Estimates, from a fitted model

# ML-estimated Debye temperature [kelvins]; ML-estimated formation enthalpy [eV atom⁻¹]
Sn0.97Ge0.03 = 202 -0.03
Ir3B1.2Pt0.8 (P6_3/mmc, #194) = 285 -0.21
Ti3Cs2P4O21 = 457 -2.69
BeMn2Hf = 387 -0.23
Ba2CoCuO6 = 305 -1.91
PtCr2C = 408 -0.21
GeTi = 473 -0.68
GdP3Cu (I4mm, #107) = 359 -0.81